non-crystalline Sn0.57Al0.36In0.07O1.78
functional: ML-r2SCAN+rVV10
remark: a learned potential made the glass
per-atom formation energy: -2.21 eV atom⁻¹

amorphous Ag8S39Se49Te4
functional: ML-r2SCAN+rVV10
remark: a learned potential made the glass
per-atom formation energy: 0.14 eV atom⁻¹

amorphous Ir61Ti39 oxide
functional: ML-r2SCAN+rVV10
remark: a learned potential made the glass
per-atom formation energy: -2.17 eV atom⁻¹

amorphous Ga44Te56
functional: ML-r2SCAN+rVV10
remark: a learned potential made the glass
per-atom formation energy: -0.28 eV atom⁻¹

amorphous Na23Si38W39
functional: ML-r²SCAN
remark: a learned potential made the glass
per-atom formation energy: 0.20 eV atom⁻¹

amorphous O26H38Ga27N9 at 2.450 g/cm³
functional: ML-r2SCAN+rVV10
remark: a learned potential made the glass
per-atom formation energy: -0.91 eV atom⁻¹

amorphous Bi36H64 at 2.019 g/cm³
functional: ML-r2SCAN+rVV10
remark: a learned potential made the glass
per-atom formation energy: 0.09 eV atom⁻¹

amorphous Ca16Mo22Ti53W9
functional: ML-r²SCAN
remark: a learned potential made the glass
per-atom formation energy: 0.27 eV atom⁻¹

amorphous Al81Zr19 oxide
functional: ML-r2SCAN+rVV10
remark: a learned potential made the glass
per-atom formation energy: -3.31 eV atom⁻¹

amorphous Ga57S43
functional: ML-r2SCAN+rVV10
remark: a learned potential made the glass
per-atom formation energy: -0.49 eV atom⁻¹

amorphous Nb0.79Bi0.11Ge0.1O2.34
functional: ML-r2SCAN+rVV10
remark: a learned potential made the glass
per-atom formation energy: -2.62 eV atom⁻¹

amorphous B23Co19Fe40Ga18
functional: ML-r²SCAN
remark: a learned potential made the glass
per-atom formation energy: -0.01 eV atom⁻¹

amorphous Ti-Ba-Ge-Si-O (cation ratio Ti:Ba:Ge:Si = 39:37:18:6)
functional: ML-r2SCAN+rVV10
remark: a learned potential made the glass
per-atom formation energy: -3.05 eV atom⁻¹

amorphous Zr0.33Al0.31Nb0.28Hf0.08O1.985
functional: ML-r2SCAN+rVV10
remark: a learned potential made the glass
per-atom formation energy: -3.28 eV atom⁻¹

amorphous B12Co27Mo61
functional: ML-r²SCAN
remark: a learned potential made the glass
per-atom formation energy: 0.18 eV atom⁻¹

amorphous Ca63La20Ti17
functional: ML-r²SCAN
remark: a learned potential made the glass
per-atom formation energy: 0.18 eV atom⁻¹

amorphous Al0.48Si0.31B0.18P0.03O1.685
functional: ML-r2SCAN+rVV10
remark: a learned potential made the glass
per-atom formation energy: -2.96 eV atom⁻¹

amorphous Hf0.62Sr0.26Sc0.12OxNy (N/(N+O) = 0.05)
functional: ML-r2SCAN+rVV10
remark: a learned potential made the glass
per-atom formation energy: -3.55 eV atom⁻¹

amorphous La0.71Ga0.29OxNy (N/(N+O) = 0.17)
functional: ML-r2SCAN+rVV10
remark: a learned potential made the glass
per-atom formation energy: -2.90 eV atom⁻¹

amorphous Ba0.43Ta0.41Ge0.16O1.775
functional: ML-r2SCAN+rVV10
remark: a learned potential made the glass
per-atom formation energy: -3.02 eV atom⁻¹

amorphous Si47Li28Co25 oxide
functional: ML-r2SCAN+rVV10
remark: a learned potential made the glass
per-atom formation energy: -2.62 eV atom⁻¹

amorphous Ga0.83B0.17O1.5
functional: ML-r2SCAN+rVV10
remark: a learned potential made the glass
per-atom formation energy: -2.08 eV atom⁻¹

amorphous Na23Sb18Se8Ta51
functional: ML-r2SCAN+rVV10
remark: a learned potential made the glass
per-atom formation energy: -0.09 eV atom⁻¹

amorphous Y0.56Si0.29Hf0.15O1.72
functional: ML-r2SCAN+rVV10
remark: a learned potential made the glass
per-atom formation energy: -3.61 eV atom⁻¹